Formula  Symmetry  Method  Remark  Result
(1 0 1) CaPd3Ni surface  #127  ML-r²SCAN  -  γ_surf 1.34 J/m2
(1 0 0) ZrZnMn surface  #216  ML-PBEsol  -  vacuum work function 3.96 eV
AgMg(110) on a TaN-terminated TaN(0001) (ε-TaN structure) substrate  -  ML-r2SCAN+rVV10  this method failed a lab check  interfacial work of separation 2.06 J/m2
(01-12) NbVC surface  #156  ML-r²SCAN  -  γ_surf 2.73 J/m2